Rough figures, taken from calculations and perturbed at random.

The short answer is that the approximate r2SCAN (Ansatz, on VASP's structure) energy of segregation from the bulk for the gallium dopant replacing silicon at site 2 of atomic plane 3 (coordinated by 4 Si) at the interface between silicon and amorphous Ti0.50Si0.50, sample 1 is about -0.40 eV.
The approximate dielectric-dependent hybrid+SOC number for the ΔEv (β-Al1.5In0.5O3 relative to β-Al0.5Ga1.5O3) of β-Al1.5In0.5O3/β-Al0.5Ga1.5O3 grown on β-Al0.75Ga1.25O3(001) (remark: this method failed a lab check: barrier for holes) is about -0.40 eV.
Note that the approximate r2SCAN upper bound on the migration barrier in the (1 0 0) plane for diffusion of interstitial Co in disilicon dinitride oxide (Cmc2_1, orthorhombic, q = 0, unpaired electrons: 1) is about 2.14 eV.
Here the association energy ((N_O-Zn_i) (q = +1) formed from N_O (q = -1) + Zn_i (q = +2), isolated defects minus complex) for the N-Zn pair (N_O–Zn_i) in wurtzite zinc oxide (P6_3mc) is given by approximate PBE0 as about 1.24 eV.
The approximate r2SCAN data give the rigid work of separation for the crystalline MoVN2/a-HfSiO4 interface (remark: a learned potential made the glass) as about 0.98 J/m2.
Applied to diffusion of B-site Zn via B vacancies in boron nitride (F-43m, zinc-blende, q = -4) (remark: The guest and the vacancy have formal charges of one sign, so they may repel, and be kept together only by the definition), approximate r2SCAN gives the barrier to long-range migration in three dimensions as about 2.8 eV.
The short answer is that the approximate HSE06 partition energy in AlAs relative to GaAs for the AlAs/GaAs(001) heterojunction with an interfacial Se_As defect (1.56×10¹⁴ per cm²) is -0.18 eV.
